Machine-learning estimates, not calculations

Crystal	Method	Remark	Separation work [J m⁻²]
NdZn (111) [Pm$\bar{3}$m] grown on Sb (0001) [R$\bar{3}$m]	surrogate r2SCAN+rVV10	-	1.84
TiAl (101) [P4/mmm] grown on P$_2$O$_5$ (100) [Pnma]	surrogate r2SCAN+rVV10	this method failed a lab check: work of separation	0.75
Pt (100) [Fm$\bar{3}$m] grown on LaAlO$_3$ (100) [Pm$\bar{3}$m]	surrogate r2SCAN+rVV10	this method failed a lab check: work of separation	1.87
CaTiO$_3$ (010) [Pnma] grown on BaMoO$_4$ (112) [I4$_1$/a]	surrogate r2SCAN+rVV10	-	0.93
YAg (110) [Pm$\bar{3}$m] grown on NiSi (111) [Pnma]	surrogate r2SCAN+rVV10	-	2.89
Fm-3m Cu(100) on P63/mmc CuScO2(11-22)	surrogate r2SCAN+rVV10	this method failed a lab check: work of separation	1.74
Fe$_3$Si (110) [Fm$\bar{3}$m] grown on Sb$_2$Se$_3$ (100) [Pnma]	surrogate r2SCAN+rVV10	this method failed a lab check: work of separation	1.68
Pmmn Cu3Al(100) on R-3m Bi4Te3(10-14)	surrogate r2SCAN+rVV10	this method failed a lab check: work of separation	1.26